All results below come from a machine-learned surrogate that estimates what the named method would give; none is a calculation or measurement. Some random noise has been added.

What does estimated HSE give for the binding energy Eb for neutral pair from neutral constituents (positive = bound) of the F-Br pair (F_C–Br_C) in cubic diamond (C)? 6.7 eV.
Estimated r²SCAN puts the dopant segregation energy (best interface site relative to the semiconductor interior, negative if the interface is preferred) for Ru (hcp) on Si(111) with interstitial palladium at the interface (remark: an idealized interface) at -2.12 eV.
If estimated HSE is used for a vacancy with two As and two Ge on neighbouring lattice sites in diamond cubic Si, the resulting total binding energy (energy released on assembling the neutral cluster from isolated neutral defects) is about 4.5 eV.
The estimated r²SCAN interfacial work of separation for the Re(0001)/Pb-terminated PbTiO3(100) interface after the addition of a sheet density of 6.1e14 sulfur atoms per cm² (remark: not checked against measurements) is 0.07 J/m².
Estimated r²SCAN | substitutional sulfur on the Si site sitting between the SrGe (relaxed from COD 2311053) film and the Si(110) surface (remark: an idealized interface) | dopant segregation energy (best interface site relative to the semiconductor interior, negative if the interface is preferred) | -2.91 eV
Applied to the Na-Br pair (Na_i–Br_S) in 2H-S2W, estimated HSE gives the complex binding energy (neutral pair from neutral constituents, positive means attraction) as 0.16 eV.
